Surrogate-model predictions

With ML-estimated HSE06, we obtain for Ga migration by the interstitial mechanism in ZnSe in F-43m (zinc-blende, charge +3) a migration barrier of 1.32 eV.
Calculations on Ta migration by the vacancy mechanism in TiO2 in P42/mnm (rutile, on Ti's site, paired with a vacancy of Ti, charge -3) with surrogate r²SCAN yield a migration barrier of 2.4 eV.